Surrogate-model predictions for materials that may not exist (not first-principles results):

- Ba3MgMo2O9 [C2]: ML-r2SCAN+U+rVV10 shifted to the HSE06 gap refractive index nc at 589 nm 2.31
- Al₄Sb₃As [I-42m, #121]: ML-r2SCAN+rVV10 zone-center wavenumber νLO of the highest longitudinal mode 360 cm-1
- La₈SP₃Ba₄ [R-3m, #166]: ML-r2SCAN+rVV10 compressional wave velocity 3.10 km s⁻¹
- C₁₅H₁₀N₂OS [P1, #1]: ML-r2SCAN+rVV10 mass per unit volume 1.47 g/cm^3
- CuRuAu₄ [C2/m, #12]: ML-DFT (r2SCAN) ε2 at 2 eV excluding the intraband (Drude) term 21.9
- Zn₂TeO [Cm, #8]: ML-r2SCAN + spin-orbit coupling r2SCAN Eg w/ SOC 0.46 eV
- Sn₂(SeO₄)₃ [R-3, #148]: ML-hybrid DFT (HSE06) predicted SOC-corrected band gap 4.22 eV
- YThNbFe₃ [P4/mbm, #127]: ML-DFT (r2SCAN) universal anisotropy 0.77
- MoCrRhIr [Pmmm, #47]: ML-DFT (r2SCAN) ωp,max 6.09 eV
- Ba2GeUO6 [Fm-3m], at 300 K: ML-r2SCAN+U cutoff frequency for 50% of the phonon heat transport 79.3 cm-1
- Ca₂PtGa₆ [P-3m1, #164]: ML-DFT (r2SCAN) CIELAB lightness L* 84.8
- BaAgTeF [P4/nmm]: ML-DFT (r2SCAN) pressure coefficient of the band gap dE_g/dP 58 meV/GPa
- AcPtGa3 [I4mm]: ML-DFT (r2SCAN) absorptive part ε2 of the interband dielectric function averaged from 800 to 2500 nm 35.3
- BaCaLa₂As₂S₂ [P6₃mc, #186], temperature: 300 K: ML-r2SCAN+rVV10 cutoff frequency for 90% of the phonon heat transport 112 cm-1
- CsBe3CdSb3 [P4/mmm]: ML-r2SCAN + spin-orbit coupling r2SCAN Eg w/ SOC 0.23 eV
- Hf₃Fe₂Pd₂In₄ [P1, #1]: ML-DFT (r2SCAN) predicted SOC-corrected band gap 0.00 eV
- Tl₂PdCl₄F₂ [I4/mmm, #139]: ML-DFT (r2SCAN) electron effective mass along c 0.54 m_0
- Sc₂GaN₃ [P3m1, #156]: ML-DFT (r2SCAN) transverse wave speed cT 4.72 km s⁻¹
- Au₅Ni₆Rh [Cmmm, #65]: ML-DFT (r2SCAN) spin polarization P at the Fermi energy -60 %
- CaCo₂P₂ [I4/mmm, #139]: ML-DFT (r2SCAN) B/G 1.262
- Hf₃CoIrCuInSb₂ [P3m1, #156]: ML-DFT (r2SCAN) Fröhlich coupling constant α for electrons 0.43
- BaAc₂O₄ [Pnma, #62]: ML-DFT (r2SCAN) hole effective mass along the c axis 3.8 m_0
- AgGaSeTe [Cc, #9]: ML-DFT (r2SCAN) average LO phonon energy 23.4 meV
- CuIrMg₄ [I4/mcm, #140]: ML-DFT (r2SCAN) elastic tensor component C13 48 GPa
- Ba₄Sr₄Al₂In₃Ga₃ [C2, #5]: ML-DFT (r2SCAN) elastic tensor component C11 49 GPa
- C₁₂H₂₀MnN₆O₈S₂ [C2/m, #12]: ML-r2SCAN+rVV10 predicted direct band gap with SOC 1.58 eV
- NbFe₂Br₄ [Immm, #71]: ML-DFT (r2SCAN) E-modulus 26.6 GPa
- ZnAl₅ [P2₁/c, #14]: ML-DFT (r2SCAN) ρλ product along the best axis 6.16 ×10⁻¹⁶ Ω m²
- Ba₄TiP₄ [P-43n, #218]: ML-r2SCAN+rVV10 lattice vibrational free energy at 200 K -0.9 meV/atom
- Cu₆Fe₂CdS₈ [P-4m2, #115]: ML-DFT (r2SCAN) E(lowest non-FM order) − E(FM) -169 meV per magnetic atom
- MgZn₃S₄ [P-43m, #215]: ML-DFT (r2SCAN) largest shear piezoelectric strain coefficient 3.8 pC/N
- La₃Tb₉As₆P₄Se₂ [C2/m, #12]: ML-r2SCAN+rVV10 (remark: probably metallic, and in good metals electrons carry most of the heat) minimum lattice thermal conductivity 0.658 W/m·K